Machine-learning estimates, not calculations

Crystal & Symmetry & Case & Method & Remark & Result \\
\hline
4H-silicon carbide & - & oxygen-for-carbon substitution neighboring a lanthanum-for-silicon substitution (O_C–La_Si) & estimated HSE06 & shallow levels aren't counted & transition level above valence band (+2/+1) 0.02 eV \\
theta-Al2O3 & C2/m & interstitial C next to interstitial Na & ML-estimated HSE06 & shallow levels aren't counted & transition level above valence band (0/-1) 4.45 eV \\
wurtzite gallium nitride & P6₃mc, #186 & nickel in an interstitial position neighboring potassium in an interstitial position (Niᵢ–Kᵢ) & ML-HSE06 & shallow levels aren't counted & transition level above valence band (+2/+1) 1.36 eV \\
zinc-blende gallium arsenide & - & hydrogen in an interstitial position neighboring a germanium-for-gallium substitution (Hᵢ–Ge_Ga) & ML-predicted HSE06 & shallow levels aren't counted & transition level above valence band (+2/0) 0.37 eV \\
wurtzite BeO & P63mc & B on Be's site next to Si on Be's site & surrogate HSE06 & shallow levels aren't counted & transition level above valence band (-4/-5) 9.41 eV \\
fluorite calcium fluoride & - & silicon-for-calcium substitution neighboring a rhenium-for-calcium substitution (Si_Ca–Re_Ca) & ML-predicted HSE06 & shallow levels aren't counted & transition level above valence band (+1/0) 6.55 eV \\
monoclinic zirconia & P2₁/c, #14 & scandium-for-zirconium substitution neighboring a barium-for-zirconium substitution (Sc_Zr–Ba_Zr) & surrogate HSE06 & shallow levels aren't counted & transition level above valence band (0/-1) 0.91 eV \\
c-silicon & - & silicon self-interstitial neighboring lithium in an interstitial position (Siᵢ–Liᵢ) & surrogate HSE06 & shallow levels aren't counted & transition level above valence band (0/-1) 0.88 eV \\
h-BN & P63/mmc & Mg on B's site next to interstitial Ni & surrogate HSE06 & shallow levels aren't counted & transition level above valence band (0/-1) 3.84 eV \\
HZO & Pc, #7 & boron-for-zirconium substitution neighboring an aluminum-for-zirconium substitution (B_Zr–Al_Zr), an ordered alloy & surrogate HSE06 & shallow levels aren't counted & transition level above valence band (+1/0) 0.77 eV \\
monoclinic hafnium oxide & P2₁/c, #14 & sulfur-for-oxygen substitution neighboring a copper-for-hafnium substitution (S_O–Cu_Hf) & ML-estimated HSE06 & shallow levels aren't counted & transition level above valence band (-1/-2) 3.04 eV \\
wurtzite aluminum nitride & P6₃mc, #186 & lanthanum-for-aluminum substitution neighboring a potassium-for-aluminum substitution (La_Al–K_Al) & ML-predicted HSE06 & shallow levels aren't counted & transition level above valence band (+1/0) 0.7 eV \\
alpha-germanium & - & carbon in an interstitial position neighboring a substitutional boron dopant (Cᵢ–B_Ge) & ML-predicted HSE06 & shallow levels aren't counted & transition level above valence band (0/-1) 0.52 eV \\
IGZO & P2/m, #10 & hydrogen in an interstitial position neighboring a sodium-for-gallium substitution (Hᵢ–Na_Ga), an ordered alloy & ML-estimated HSE06 & shallow levels aren't counted & transition level above valence band (0/-1) 0.7 eV \\
low quartz (silica) & - & selenium-for-oxygen substitution neighboring a germanium-for-silicon substitution (Se_O–Ge_Si) & ML-estimated HSE06 & shallow levels aren't counted & transition level above valence band (-1/-2) 7.05 eV \\
β-Ga2O3 & C2/m & C on O's site next to interstitial Cr & ML-predicted HSE06 & shallow levels aren't counted & transition level above valence band (+6/+4) 1.51 eV \\
HfSiO4 & I41/amd & Fe on Hf's site next to Ti on Hf's site & estimated HSE06 & shallow levels aren't counted & transition level above valence band (0/-1) 1.47 eV \\
rutile SnO2 & P42/mnm & Ba on Sn's site next to C on O's site & ML-HSE06 & shallow levels aren't counted & transition level above valence band (+5/+4) 0.65 eV \\
bixbyite In2O3 & Ia-3 & Ca on In's site next to La on In's site & ML-estimated HSE06 & shallow levels aren't counted & transition level above valence band (+1/0) 0.5 eV \\
B1 magnesium oxide & - & nickel in an interstitial position neighboring a nitrogen-for-oxygen substitution (Niᵢ–N_O) & surrogate HSE06 & shallow levels aren't counted & transition level above valence band (+2/+1) 1.52 eV \\
cuprous oxide & Pn3̄m, #224 & iron in an interstitial position neighboring a silicon-for-copper substitution (Feᵢ–Si_Cu) & surrogate HSE06 & shallow levels aren't counted & transition level above valence band (+1/0) 1.79 eV \\
β-Si3N4 & P63/m & Nb on Si's site next to Si on N's site & ML-predicted HSE06 & shallow levels aren't counted & transition level above valence band (-1/-2) 4.68 eV \\
rhombohedral lanthanum aluminate & R3̄c, #167 & strontium-for-lanthanum substitution neighboring a silicon-for-lanthanum substitution (Sr_La–Si_La) & ML-HSE06 & shallow levels aren't counted & transition level above valence band (+1/0) 0.4 eV \\
cubic diamond (carbon) & - & fluorine in an interstitial position neighboring a substitutional germanium dopant (Fᵢ–Ge_C) & ML-HSE06 & shallow levels aren't counted & transition level above valence band (0/-1) 0.68 eV \\
sinoite (disilicon dinitride oxide) & - & selenium-for-oxygen substitution neighboring a carbon-for-nitrogen substitution (Se_O–C_N) & ML-HSE06 & shallow levels aren't counted & transition level above valence band (+1/0) 1.49 eV \\
wurtzite zinc oxide & - & strontium-for-zinc substitution neighboring a carbon-for-oxygen substitution (Sr_Zn–C_O) & ML-predicted HSE06 & shallow levels aren't counted & transition level above valence band (+4/+2) 0.54 eV \\
zinc-blende SiGe & - & palladium-for-germanium substitution neighboring an arsenic-for-germanium substitution (Pd_Ge–As_Ge), an ordered alloy & estimated HSE06 & shallow levels aren't counted & transition level above valence band (+1/0) 0.35 eV \\
hexagonal germanium dioxide & - & nitrogen in an interstitial position neighboring a sulfur-for-oxygen substitution (Nᵢ–S_O) & ML-HSE06 & shallow levels aren't counted & transition level above valence band (+1/0) 3.02 eV \\
zinc-blende indium phosphide & - & tantalum-for-indium substitution neighboring a nitrogen-for-phosphorus substitution (Ta_In–N_P) & estimated HSE06 & shallow levels aren't counted & transition level above valence band (+2/+1) 0.77 eV \\
zinc telluride & F4̄3m, #216 & carbon-for-zinc substitution neighboring an arsenic-for-zinc substitution (C_Zn–As_Zn) & estimated HSE06 & shallow levels aren't counted & transition level above valence band (+3/+1) 0.45 eV \\
zinc-blende ZnSe & - & titanium-for-zinc substitution neighboring a cadmium-for-zinc substitution (Ti_Zn–Cd_Zn) & estimated HSE06 & shallow levels aren't counted & transition level above valence band (+2/+1) 0.99 eV \\
ZrSiO4 & I41/amd & Na on Zr's site next to Zn on Si's site & estimated HSE06 & shallow levels aren't counted & transition level above valence band (-3/-4) 2.4 eV \\